{"formula": "Nb2Te25Pd15Se6", "sg": "Cm", "xc": "ML-HSE06+D3", "estimated VBM–CBM gap [eV]": 0.00}
{"formula": "Ti3FeWO8", "sg": "Pnma, orthorhombic", "xc": "ML-DFT-HSE06", "estimated VBM–CBM gap [eV]": 0.96}